Properties predicted by machine learning for real and hypothetical materials (not first-principles results):

At the ML-r²SCAN+rVV10 level, a dilute solid solution of calcium in C (P63/mmc, #194) shows a heat of solution ΔH_sol from the pure element of 6.82 eV.
At the ML-r2SCAN meta-GGA level, a neutral sulfur vacancy defect in Cu2PS3 (Cc, #9) (S-rich conditions) shows an energy of formation of 1.35 eV.
According to ML-r2SCAN meta-GGA, NaZn7TeSe2S5 (C2, #5) has a predicted band gap Eg of 0.00 eV.
According to ML-r²SCAN+rVV10, single-layer WSi2N4 in contact with HfSiS has a Wad (unrelaxed) of 0.32 J m⁻².
At the ML-r2SCAN meta-GGA level, amorphous SiO2/HfO2 with a mixed-oxide dipole layer (50% Al, 50% U) (remark: a learned potential made the glass; this method failed a lab check; the HfO2 is largely crystalline) shows a ΔVth of -0.010 V.
According to ML-r²SCAN with HSE06 band edges, O on F's site in Ag2HfF6 (P-62m) (remark: further charges may be stable) has a (0/−) CTL above the VBM of 2.19 eV.
At the ML-r2SCAN meta-GGA level, the (001) HoNbSi surface (P4/nmm, #129) shows a r²SCAN adsorption energy of Cl of -2.86 eV.
At the ML-r2SCAN meta-GGA level, V3Ni5Sn24PtRh15 (Cmmm, #65) shows an unscreened plasma frequency of 2.49 eV.
At the ML-HSE06+SOC level, the ZnCdSe (Zn content 6.25%)/AlGaAs (Al content 68.75%) heterojunction on a (001) Zn0.25Cd0.75Se substrate (remark: this method failed a lab check) shows a conduction band offset (Al0.6875Ga0.3125As relative to Zn0.0625Cd0.9375Se) of 0.80 eV.
At the ML-HSE06 hybrid DFT level, an oxygen substitutional on chlorine in ReCl3 (P21/m, #11) (remark: further charges may be stable) shows a (0/−) CTL above the VBM of 1.46 eV.
At the ML-HSE06 hybrid DFT level, Ba24Hf3AsO31F (P4mm, #99) shows a predicted band gap Eg of 2.95 eV.
According to ML-HSE06 hybrid DFT, the (100) Sr2MoSe4 surface (Pbca, #61) (from the bulk band edges) has an ionization energy of 4.95 eV.